# Learned estimates of DFT results for materials that may not exist

- KTa₅In₂Ag₃PdRu₆ (Cmmm): ML-r2SCAN estimated band gap 0.00 eV